Estimates from a network trained on simulations for known or invented materials (not first-principles results):

At the ML-r2SCAN meta-GGA level, amorphous Ga73La14Y13 oxide (remark: a learned potential made the glass) shows an estimated gap with tail states of 3.5 eV.
According to ML-r2SCAN meta-GGA, a-SiAlON (33.6 at.% Si, 4.2 at.% Al, 39.8 at.% O and 22.4 at.% N) (remark: a learned potential made the glass) has an estimated gap with tail states of 3.8 eV.
According to ML-HSE06 hybrid DFT, amorphous silicon aluminum scandium oxide (Al/(Si+Al+Sc) = 0.2, Sc/(Si+Al+Sc) = 0.1) (remark: a learned potential made the glass) has an estimated gap with tail states of 5.8 eV.
At the ML-HSE06 hybrid DFT level, a-SiTaMgON (31.1 at.% Si, 4.8 at.% Ta, 1.1 at.% Mg, 38.4 at.% O and 24.6 at.% N) (remark: a learned potential made the glass) shows an estimated gap with tail states of 3.4 eV.